orthorhombic Ge1 Hg3 S4 [Pmn2_1]
functional: ML-r2SCAN+rVV10
predicted electronic band gap: 0.4 eV